Q: What does ML-r²SCAN+rVV10 with HSE06 band edges give for Pnma PtSi(100) on Fm-3m Rb2O(110), fit 3 (remark: this method failed a lab check)?
A: The electron barrier is 0.91 eV.

Task: estimate the ML-r²SCAN+rVV10 with HSE06 band edges result for the P4/mmm PdHg(101)/F-43m BeTe(110) interface (remark: this method failed a lab check).
Answer: electron barrier 1.54 eV

Task: estimate the ML-r²SCAN+rVV10 with HSE06 band edges result for the P63mc Ru7B3(11-20)/P63/mmc BN(0001) interface (remark: this method failed a lab check).
Answer: electron barrier 2.55 eV

Task: estimate the ML-r²SCAN+rVV10 with HSE06 band edges result for the Pm-3m Pd3Sn(111)/C2/c Ta2O5(100) interface (remark: this method failed a lab check).
Answer: electron barrier 0.73 eV

Task: estimate the ML-r²SCAN+rVV10 with HSE06 band edges result for the Pm-3m Ti3AlN(110)/Fd-3m C(100) interface (remark: this method failed a lab check).
Answer: electron barrier 4.14 eV

Q: What does ML-r²SCAN+rVV10 with HSE06 band edges give for the P-6m2 WC(10-10)/Fd-3m ZnAl2O4(100) interface (remark: this method failed a lab check)?
A: The electron barrier is 2.20 eV.

Q: What does ML-r²SCAN+rVV10 with HSE06 band edges give for Pnma Ru2Si(001) on Pmn21 Cu3PSe4(110) (remark: this method failed a lab check)?
A: The electron barrier is 0.60 eV.

Q: What does ML-r²SCAN+rVV10 with HSE06 band edges give for the Pm-3m NbRh3(110)/P42/mnm TiO2(100) interface (remark: this method failed a lab check)?
A: The electron barrier is 0.54 eV.

Task: estimate the ML-r²SCAN+rVV10 with HSE06 band edges result for the P42/mnm IrO2(110)/R3m BaTiO3(11-20) interface (remark: this method failed a lab check).
Answer: electron barrier 1.28 eV

Q: What does ML-r²SCAN+rVV10 with HSE06 band edges give for the Fm-3m Yb(110)/R-3m Bi2Se3(0001) interface (remark: this method failed a lab check)?
A: The electron barrier is -0.65 eV.

Task: estimate the ML-r²SCAN+rVV10 with HSE06 band edges result for the Fm-3m Ag(111)/F-43m YNiSb(110) interface (remark: this method failed a lab check).
Answer: electron barrier 0.21 eV

Task: estimate the ML-r²SCAN+rVV10 with HSE06 band edges result for the Pbam Y4C5(010)/Cmcm BaZnOS(010) interface (remark: this method failed a lab check).
Answer: electron barrier 0.39 eV

Task: estimate the ML-r²SCAN+rVV10 with HSE06 band edges result for I41/amd Sn(100) on P-43m Cu3TaS4(110), fit 3 (remark: this method failed a lab check).
Answer: electron barrier 1.58 eV

Task: estimate the ML-r²SCAN+rVV10 with HSE06 band edges result for the Pnma HfSi(110)/P-4m2 AlInAs2(001) [zincblende (100)] interface (remark: this method failed a lab check).
Answer: electron barrier 0.78 eV

Q: What does ML-r²SCAN+rVV10 with HSE06 band edges give for the Fm-3m Ni(110)/P2/c ZnWO4(110) interface (remark: this method failed a lab check)?
A: The electron barrier is 0.76 eV.

Task: estimate the ML-r²SCAN+rVV10 with HSE06 band edges result for Pm-3m ScAl3(110) on F-43m CdSe(110), fit 2 (remark: this method failed a lab check).
Answer: electron barrier -0.17 eV

Q: What does ML-r²SCAN+rVV10 with HSE06 band edges give for the Fd-3m LaMg2(100)/R-3m Ba3Nb2O8(01-15) interface (remark: this method failed a lab check)?
A: The electron barrier is 0.97 eV.

Q: What does ML-r²SCAN+rVV10 with HSE06 band edges give for the I4/mcm CuAl2(101)/P-3m1 BaMg2P2(10-11) interface (remark: this method failed a lab check)?
A: The electron barrier is 0.36 eV.

Task: estimate the ML-r²SCAN+rVV10 with HSE06 band edges result for the P41212 Ti5Si4(001)/Amm2 BaTiO3(010) interface (remark: this method failed a lab check).
Answer: electron barrier 0.16 eV

Q: What does ML-r²SCAN+rVV10 with HSE06 band edges give for the Fm-3m Pd(111)/I-42d CuInSe2(110) interface (remark: this method failed a lab check)?
A: The electron barrier is -0.11 eV.

Q: What does ML-r²SCAN+rVV10 with HSE06 band edges give for Fd-3m NdPt2(110) on P42/nmc Zn3P2(001) (remark: this method failed a lab check; 4f levels left out)?
A: The electron barrier is 0.78 eV.

Q: What does ML-r²SCAN+rVV10 with HSE06 band edges give for the I4/mmm TiAl3(001)/I4/mmm Ba4Sb2O(001) interface (remark: this method failed a lab check)?
A: The electron barrier is 0.02 eV.

Q: What does ML-r²SCAN+rVV10 with HSE06 band edges give for the Pm-3m AuZn(110)/I41/a BaAu2O4(112) interface (remark: this method failed a lab check)?
A: The electron barrier is 1.27 eV.

Task: estimate the ML-r²SCAN+rVV10 with HSE06 band edges result for the P63/mmc Cd(10-10)/P63/mmc BN(0001) interface (remark: this method failed a lab check).
Answer: electron barrier 2.50 eV

Q: What does ML-r²SCAN+rVV10 with HSE06 band edges give for the P4/mmm FePt(001)/Fm-3m KF(100) interface (remark: this method failed a lab check)?
A: The electron barrier is 3.32 eV.

Q: What does ML-r²SCAN+rVV10 with HSE06 band edges give for the Fm-3m Au(110)/P-4m2 Si3Ge(110) [diamond structure (100)] interface (remark: this method failed a lab check)?
A: The electron barrier is 0.49 eV.

Task: estimate the ML-r²SCAN+rVV10 with HSE06 band edges result for the P-6m2 MoP(10-11)/I-42m Cu2HgGeS4(001) interface (remark: this method failed a lab check).
Answer: electron barrier 0.33 eV

Q: What does ML-r²SCAN+rVV10 with HSE06 band edges give for the P-3m1 Co2AlSi2(11-20)/Fm-3m MgO(100) interface (remark: this method failed a lab check)?
A: The electron barrier is 3.62 eV.

Task: estimate the ML-r²SCAN+rVV10 with HSE06 band edges result for the Im-3m V(110)/P21/m TiS3(001) interface (remark: this method failed a lab check).
Answer: electron barrier -0.03 eV

Q: What does ML-r²SCAN+rVV10 with HSE06 band edges give for P41212 Ti5Si4(001) on P42/mnm ZnF2(110) (remark: this method failed a lab check)?
A: The electron barrier is 0.97 eV.

Q: What does ML-r²SCAN+rVV10 with HSE06 band edges give for the Pm-3m ScAl3(100)/Pc Ag2ZnSiO4(010) interface (remark: this method failed a lab check)?
A: The electron barrier is 0.09 eV.

Q: What does ML-r²SCAN+rVV10 with HSE06 band edges give for Pm-3m ZrRu(100) on Pm-3m SrTiO3(100) (remark: this method failed a lab check)?
A: The electron barrier is 0.23 eV.